Neural-network predictions.

crystal, space group, functional, remark, result
rhombohedral Mg4Te3S, R3m, ML-HSE06 hybrid DFT, -, high-frequency dielectric constant 4.72
orthorhombic CH5BN2S, Pnma, ML-r2SCAN+rVV10, -, B_0 14.9 GPa
orthorhombic Si2PoO6, Pnma, ML-r2SCANh, -, high-frequency dielectric constant 3.49
"interface of LaGaO3 with NaSbO3, (001) orientation, at the in-plane lattice constant of La0.5Y0.5ScO3", -, an ML model of a dielectric-dependent hybrid+SOC, this method failed a lab check, conduction band discontinuity ΔE_c (positive if higher in NaSbO3) -3.16 eV